ML estimates:

orthorhombic Rh9Ni2Zn6Hf5 in Amm2, No. 38 by ML-r²SCAN -> predicted electronic band gap 0.00 eV
In0.25Ga0.75As/InAs0.375P0.625 on GaAs(001) by ML-HSE06 with spin–orbit coupling (remark: this method failed a lab check) -> conduction-band edge of InAs0.375P0.625 above that of In0.25Ga0.75As -0.07 eV
orthorhombic AlHf4C2 in Cmcm, No. 63 by ML-r²SCAN -> intrinsic resistivity at 300 K 33.0 μΩ cm
amorphous Sb14Ge9S55Te22 by an ML model of a learned potential -> density ρ 3.90 g/cm³
orthorhombic Ti13Cr4Si4 in Pmma, No. 51 by ML-r²SCAN (remark: without LO-TO splitting) -> highest phonon wavenumber at q = 0 (without LO–TO splitting) 415 cm⁻¹
interface between NbRh and CdS(0001) by ML-r²SCAN -> areal energy density of the interface 0.20 J m⁻²
amorphous La24As23Se47Te6 by ML-r2SCAN+rVV10 (remark: a learned potential made the glass) -> formation energy -0.97 eV atom⁻¹
BaNiNp2S4 in Cmcm, (100) surface by ML-r²SCAN -> surface energy per unit area 0.83 J m⁻²
gold, dilute solid solution of bismuth by ML-r²SCAN -> solution enthalpy referenced to the pure solute element 0.75 eV
triclinic H34C30SN2O8 in P1, No. 1 by ML-r²SCAN -> static k value 3.82
glassy Mg0.63Ti0.29Hf0.08 by ML-r²SCAN (remark: a learned potential made the glass) -> formation energy 0.17 eV atom⁻¹
Si2Te5 in C2/c by ML-LDA -> bulk modulus B0 19.2 GPa
Ta0.67Zr0.23Al0.1O2.285 glass by ML-r²SCAN (remark: a learned potential made the glass) -> total dielectric constant (electronic + ionic) 18.1
Fm-3m Rh(111) on I-42d ZnSnAs2(110) by ML-r2SCAN+rVV10 (remark: this method failed a lab check) -> work of separation 2.72 J m⁻²
CaZn15Si16As16P16 in C2, Zn on Ca's site by ML-DD-RSH-CAM (remark: further charges may be stable) -> trap level Et − Ev (0/−) 1.72 eV
rhombohedral LaSrSbTe in R3m, No. 160, Li replacing Sr (Li(Sr)) by ML-r2SCAN+rVV10 with HSE06 band edges (remark: further charges may be stable) -> trap level Et − Ev (+/0) 0.01 eV